## TlBa2TaO6 (space group R-3)
ML-r2SCAN results
formation energy: -2.69 eV per atom

## monoclinic Ca₂MgH₆O₆ (space group C2, no. 5)
ML-r²SCAN+U, with HSE06's ε∞ results
static dielectric constant: 10.0